# Surrogate-model predictions for known or invented materials (not first-principles results)

ML-r2SCAN run on Zr5Sn (P-62m, #189) finished: predicted energy band gap = 0.00 eV
ML-r2SCAN run on PdIr7N16 (P1, #1) finished: predicted energy band gap = 0.00 eV
ML-r2SCAN run on Hf3TaMn4 (P4/mmm) finished: predicted energy band gap = 0.00 eV
ML-r2SCAN run on KZr14Ru2N13 (P2/m, #10) finished: predicted energy band gap = 0.00 eV
ML-r2SCAN run on Ca3ZnGe2O8 (P2_1/c, #14) finished: predicted energy band gap = 3.83 eV
ML-r2SCAN run on YScSi4CN6 (P6_3mc, #186) finished: predicted energy band gap = 2.74 eV
ML-r2SCAN+rVV10 run on BaAg2SnTe4 (Ama2, #40) finished: predicted energy band gap = 0.59 eV
ML-r2SCAN+rVV10 run on LaLuSe3 (Pnma, #62) finished: predicted energy band gap = 1.05 eV